Calculated results with some random noise added

{"compound": "HfO2", "space_group": "Pca21", "system": "C on O's site next to Y on Hf's site", "method": "approximate HSE06", "Eb (energy released on pairing) for neutral defects [eV]": 2.63}